Neural-network predictions (not calculations):

compound  theory  remark  estimated Tauc gap [eV]
amorphous Hf58Sc19Al14B9 oxynitride with 22% N  ML-r2SCAN with HSE06's shift  a learned potential made the glass; this method failed a lab check  4.04